Machine-learning estimates, not calculations

Calculations on an Ir (100)/InAs (110) stack with ML-r2SCAN+rVV10 (remark: this method failed a lab check: work of separation) yield a separation work of 3.18 J m⁻².
With ML-r2SCAN+rVV10, we obtain for a Ba (110) coating on zinc blende-structured BN (110) (remark: this method failed its lab check) an ideal work of separation (W_sep) of 1.34 J m⁻².
With ML-r2SCAN+rVV10, we obtain for a ZrIr₃ (100)/Co₂MnGe (110) stack a separation work of 4.99 J m⁻².
Calculations on R-3m As(0001) on P213 RhSi(110) with ML-r2SCAN+rVV10 yield a separation work of 0.91 J m⁻².
With ML-r2SCAN+rVV10, we obtain for Fm-3m Pd(100) on Pm-3m LiTl(110) a separation work of 3.01 J m⁻².
Calculations on a Ni₃Se₂ (011̄2)/FeNi (100) stack with ML-r2SCAN+rVV10 yield a separation work of 2.6 J m⁻².
Calculations on an Ag (111)/LaNi₂ (100) stack with ML-r2SCAN+rVV10 yield a separation work of 2.21 J m⁻².
Calculations on a ZrTe₂ (0001)/TlBr (110) stack with ML-r2SCAN+rVV10 (remark: this method failed a lab check: work of separation) yield a separation work of 0.28 J m⁻².
Calculations on Ibam SiSe2(010) on R-3m CuAlO2(01-12) with ML-r2SCAN+rVV10 yield a separation work of 0.41 J m⁻².
Calculations on Fm-3m TiC(100) on I4/mmm Mn2Au(110) with ML-r2SCAN+rVV10 yield a separation work of 2.31 J m⁻².
With ML-r2SCAN+rVV10, we obtain for a body-centered cubic W (110)/Co₂Al₉ (101) stack a separation work of 4.28 J m⁻².
Calculations on a CoB (001)/Ti₂GaC (0001) stack with ML-r2SCAN+rVV10 yield a separation work of 6 J m⁻².
Calculations on a Pb₂ZrTiO₆ (110) [perovskite (100)]/IrP₃ (100) stack with ML-r2SCAN+rVV10 yield a separation work of 0.94 J m⁻².
Calculations on a CoGe₂ (110)/SrBr₂ (001) stack with ML-r2SCAN+rVV10 (remark: this method failed a lab check: work of separation) yield a separation work of 0.56 J m⁻².
Calculations on a ZrW₂ (110)/LaCu₂ (101̄1) stack with ML-r2SCAN+rVV10 yield a separation work of 3.22 J m⁻².
Calculations on a Ti₂GaN (0001)/VB (010) stack with ML-r2SCAN+rVV10 yield a separation work of 5.85 J m⁻².